# Approximate values from a learned model for known or invented materials

ML-r²SCAN run on glassy GeAsSe (atomic ratio Ge:As:Se = 19:39:42) (remark: a learned potential made the glass) finished: static dielectric constant = 11.7
ML-r2SCAN+rVV10 run on P63/mmc Ti2InN(0001) on Fm-3m ZrC(100) (remark: this method failed a lab check) finished: work of separation = 3.64 J/m²
ML-r²SCAN run on Ca4BiO(VO4)3 (P2_1/m), Bi–Ca antisite pair, charge: 0 finished: energy to exchange two nearby atoms = 0.69 eV
ML-r²SCAN run on ZnIn2Se4 (C2/m) finished: shear modulus = 19.3 GPa
ML-r2SCAN with HSE06 band edges run on lanthanum fluoride selenide (P6_3/mmc), Mg replacing La, in the growth that favours it most (remark: further charges may be stable) finished: formation energy with Fermi level in mid gap = 1.96 eV
ML-r2SCAN+rVV10 with HSE06 band edges run on I4/mmm WSi2(001) on Pnma SnS(100) (remark: this method failed a lab check) finished: electron barrier = 0.50 eV
ML-r²SCAN run on Nb5Ga3 (I4/mcm), (100) face finished: surface energy = 2.37 J/m²
ML-r2SCAN+D3 run on amorphous As33Ge6Te43Se18 (remark: a learned potential made the glass) finished: formation energy = 0.06 eV/atom